Surrogate-model predictions

Within ML-predicted r2SCAN+rVV10, P63/mmc Zn(0001) on P312 SrGeTeO6(11-20) (remark: this method failed a lab check: work of separation) is found to have an ideal work of separation (W_sep) of 1.51 J/m^2.